Output of a DFT surrogate for possibly hypothetical materials (not first-principles results):

Formula & Space group & Theory & Volume per atom [Å³/atom] \\
\hline
TaRh6P4 & P-6, hexagonal & ML-r²SCAN+rVV10 & 13.7 \\